Properties predicted by machine learning for possibly hypothetical materials:

ML-r2SCAN meta-GGA run on magnesium iridium aluminum germanide (Mg₃IrAl₃Ge₂) (space group No. 189) finished: ε′(633 nm) = 8
ML-r2SCAN meta-GGA run on Fe-Cu compound FeCu₅ (space group No. 189) finished: ε′(633 nm) = -11
ML-r2SCAN meta-GGA run on Ca-Rh-Sn compound Ca₃Rh₂Sn₄ (space group No. 12) finished: ε′(633 nm) = 0
ML-r2SCAN meta-GGA run on Cs₂Sr₄La₆Ag₃Au₉ (space group No. 156) finished: ε′(633 nm) = -7
ML-r2SCAN meta-GGA run on La-Ag-Mg compound La₂Ag₄Mg₅ (space group No. 71) finished: ε′(633 nm) = -12
ML-r2SCAN meta-GGA run on Y₂Al₃ZnIn₉Ge₁₀ (space group No. 46) finished: ε′(633 nm) = -9
ML-r2SCAN meta-GGA run on Ca-Zn-In-Ga compound CaZnIn₄Ga₂ (space group No. 166) finished: ε′(633 nm) = -26
ML-r2SCAN meta-GGA run on scandium manganese arsenide (Sc₂MnAs) (space group No. 38) finished: ε′(633 nm) = 4
ML-r2SCAN meta-GGA run on Ba4Mg3Ag2 (space group R-3m) finished: ε′(633 nm) = -6
ML-r2SCAN meta-GGA run on WSrAl4 (space group P6322) finished: ε′(633 nm) = 9
ML-r2SCAN meta-GGA run on BaAu2ZnGa (space group I-4m2) finished: ε′(633 nm) = -10
ML-r2SCAN meta-GGA run on La-Ir-Zr compound La₄IrZr₂ (space group No. 12) finished: ε′(633 nm) = -6
ML-r2SCAN meta-GGA run on Sc-Y-Os compound ScY₂Os₃ (space group No. 164) finished: ε′(633 nm) = -2
ML-r2SCAN meta-GGA run on Ca-Pd-Sn compound Ca₅Pd₆Sn₆ (space group No. 229) finished: ε′(633 nm) = 0
ML-r2SCAN meta-GGA run on In-Ga-Ni-Pt compound In₁₄Ga₁₄Ni₉Pt₃ (space group No. 123) finished: ε′(633 nm) = -6
ML-r2SCAN meta-GGA run on magnesium scandium boride (Mg₅Sc₃B) (space group No. 121) finished: ε′(633 nm) = -11